Surrogate-model predictions

With ML-r2SCAN and r2SCAN+rVV10, we obtain for Na4Pd(PO4)2 (space group C2/m) an ε(0) of 6.02.
Calculations on CaVO4 (space group I41/a) with ML-PBEsol+U yield an ε(0) of 13.0.
With ML-r2SCANh, we obtain for TlBaTiTaO6 (space group #160) an ε(0) of 84.
Calculations on AgHgPS4 (space group Pc) with ML-r2SCAN yield an ε(0) of 12.8.
Calculations on Sr6CrMoO12 (space group R3) with ML-r2SCAN yield an ε(0) of 18.2.
With ML-r2SCAN+U and HSE06, we obtain for Li2NiF4 (space group P4122) an ε(0) of 5.51.
With ML-r2SCAN and r2SCAN+rVV10, we obtain for Ga7AlAs8 (space group Fmm2) an ε(0) of 12.9.
With ML-r2SCAN, we obtain for barium bismuth oxide (BaBiO3) (space group #14) an ε(0) of 37.3.
Calculations on radium indium ruthenium oxide (Ra2InRuO6) (space group #14) with ML-r2SCAN and HSE06 yield an ε(0) of 23.8.
Calculations on Rb9Li3Mn4Si2Ge6 (space group P1) with ML-r2SCAN yield an ε(0) of 13.4.
Calculations on lead iridium fluoride (PbIrF6) (space group #148) with ML-r2SCAN and HSE06 yield an ε(0) of 10.6.
With ML-r2SCANh, we obtain for AlOsO4 (space group P41212) an ε(0) of 18.7.
With ML-r2SCAN, we obtain for Mg3AlGe3BiO12 (space group #230) an ε(0) of 22.7.
Calculations on KTlBa5Nb8O26 (space group #123) with ML-r2SCAN yield an ε(0) of 130.
With ML-r2SCAN and HSE06, we obtain for Cu2Sc2Ge4O13 (space group P21/m) an ε(0) of 8.7.
With ML-r2SCAN and r2SCAN+rVV10, we obtain for K2(AsF6)F2 (space group #12) an ε(0) of 4.81.
With ML-r2SCAN+U and HSE06, we obtain for rubidium potassium uranium fluoride (RbKUF6) (space group #163) an ε(0) of 6.24.
Calculations on CdZnTe4 (space group P21/c) with ML-HSEsol yield an ε(0) of 14.6.
With ML-r2SCAN, we obtain for TiNbSbO6 (space group #2) an ε(0) of 46.1.
With ML-r2SCAN, with HSE06's ε∞, we obtain for calcium platinum oxide (CaPtO2) (space group #113) an ε(0) of 11.9.
With ML-r2SCAN, we obtain for SrSF (space group #12) an ε(0) of 8.2.
Calculations on Sb4I2O15 (space group #1) with ML-r2SCAN and r2SCAN+rVV10 yield an ε(0) of 14.7.
With ML-r2SCAN, we obtain for Na2ZnSnS4 (space group Pmn21) an ε(0) of 7.2.
With ML-r2SCAN+U and HSE06, we obtain for Cs2K4Co3I4Cl8 (space group #15) an ε(0) of 6.20.